Estimated by a model fitted to DFT

Compound, Theory, Remark, Ideal work of separation [J/m^2]
film of NiSi₂(111) on BaO₂H₂(001), ML-estimated r2SCAN+rVV10, this method failed a lab check: work of separation, 1.06
film of Pd₃B(001) on CdP₂(100), ML-estimated r2SCAN+rVV10, this method failed a lab check: work of separation, 1.72
P63/mmc Zr(10-10) on Immm V3B4(001), ML-estimated r2SCAN+rVV10, -, 4.61
film of OsSb₂(010) on HgCdO₂(010), ML-estimated r2SCAN+rVV10, -, 0.81
film of Ti₃Ge(110) on Pd₁₆S₇(110), ML-estimated r2SCAN+rVV10, -, 3.82
film of Y₃Ge₅(010) on hexagonal CdSe(112̄0), ML-estimated r2SCAN+rVV10, this method failed a lab check: work of separation, 0.98
P63/mcm Zr5Si3(10-10) on Fm-3m Pt(110), ML-estimated r2SCAN+rVV10, -, 5.9
Fm-3m Cu(100) on P63/mmc Ti2InN(10-10), ML-estimated r2SCAN+rVV10, -, 1.88
Pd(111) on top of BiOCl(001), ML-estimated r2SCAN+rVV10, this method failed a lab check: a work of adhesion's change between two substrates, 0.6
film of PrMg(110) on Mg(0001), ML-estimated r2SCAN+rVV10, -, 1.5
film of NaRhO₂(101̄4) on TbNiSb(110), ML-estimated r2SCAN+rVV10, -, 2.22
film of Ta₂Si(112) on SrCO₃(100), ML-estimated r2SCAN+rVV10, this method failed a lab check: work of separation, 1.32